{"formula": "Ca₆N₂Te₃", "sg": "No. 139", "xc": "ML-r2SCAN+rVV10 shifted to the HSE06 gap", "threshold energy for direct absorption of 1 per micrometer [eV]": 2.40}
{"formula": "UO₂(SO₄)", "sg": "No. 14", "xc": "ML-r2SCAN shifted to the HSE06 gap+SOC", "direct contribution to the absorption coefficient at 589 nm [per μm]": 0.0}
{"formula": "VPt₂ contact to AlGaAs₂(001)", "xc": "ML-r2SCAN with HSE06 band edges", "remark": "this method failed a lab check", "Φ_Bp [eV]": 0.74}
{"formula": "SiOF₂(110)", "sg": "No. 57", "xc": "ML-DFT (r2SCAN)", "height of occupied surface states above the valence-band maximum (VBM) [eV]": 1.02}
{"formula": "Ga₂Sn₄Pd₃Au₅", "sg": "No. 217", "xc": "ML-DFT (r2SCAN)", "shear wave velocity [km/s]": 1.31}
{"formula": "PdH2S4O14", "sg": "P21/c", "xc": "ML-r2SCAN+rVV10", "density [g/cm3]": 2.98}
{"formula": "Pt2PdAl", "sg": "Cmmm", "xc": "ML-DFT (r2SCAN)", "reflectivity for light of wavelength 633 nm [%]": 59.8}
{"formula": "RaSr2As2", "sg": "P-3m1", "xc": "ML-r2SCAN+SOC", "valence-band spin splitting Δ_v [meV]": 0.00}